// tetragonal Co1 O6 Pb2 V1 (P4mm, No. 99): ML-estimated volume per atom is 13.47 Å³/atom